Values estimated by a neural network for known or invented materials (not simulated directly)

ML-r2SCAN+rVV10 with HSE06 band edges run on YSF(0001) deposited on Ca5P3O12F(0001) finished: valence offset (film less substrate) = 1.57 eV
ML-r2SCAN+U run on BaTi11O20 (space group P-1, triclinic) finished: estimated band gap = 0.76 eV
ML-HSE06 + SOC run on In0.375Ga0.625As0.9375Sb0.0625–In0.125Al0.75Ga0.125P heterointerface, (001) orientation, at the in-plane lattice constant of InP (remark: this method failed a lab check) finished: hole barrier from the first layer into the second = 0.60 eV
ML-GGA-PBEsol run on (210)-oriented Ni2Mn3S8 surface (space group P-43m, cubic) finished: ionization energy = 5.65 eV